Tm15Co20Ni13 (F-43m) by ML-r2SCAN → ΔE_f -0.3 eV/atom
LiAgZnSnSe4 (I-4) by ML-HSE06 → predicted band gap 1.7 eV
HoGe3Ga2 (Imm2), (011) surface by ML-RPBE → adsorption energy of atomic chlorine at the GGA-RPBE level -1.3 eV
PbBe4HfO7 (P63mc) by ML-r2SCAN → bulk modulus K 194 GPa
Ba4BiO6 (01-18) surface (R-3c) by ML-r2SCAN → workfunction 2.3 eV
glassy TiO2–HfO2–Ta2O5 (53 mol% TiO2, 38.9 mol% HfO2, 8.1 mol% Ta2O5) by ML-r2SCAN+rVV10 (remark: a learned potential made the glass) → ρ 6.7 g/cm3
NiIrCuGa (Pmmm) by ML-r2SCAN → bulk modulus K 215 GPa
glassy TiO2-SiO2 (molar ratio 63:37) by ML-r2SCAN+rVV10 (remark: a learned potential made the glass) → modulus of elasticity in tension 84 GPa
film of tetragonal Ni3P(110) on orthorhombic RuSb2(101) by ML-r2SCAN+rVV10 (remark: this method failed a lab check) → work per unit area to separate the interface into two free surfaces 2.3 J/m2
MgAl2ZnSe3S (P1), Ru on Al's site, in the growth that favours it most by ML-r2SCAN with HSE06 band edges (remark: further charges may be stable) → defect formation energy with E_F halfway between the VBM and CBM 2.9 eV
CaMg6O(AsO4)4 (R-3m) by ML-r2SCAN → ΔE_f -2.3 eV/atom
cubic InSb(110) on top of zinc-blende BN(100), fit 2 by ML-r2SCAN+rVV10 with HSE06 band edges → valence band offset ΔE_v (positive if lower in the substrate) 2.0 eV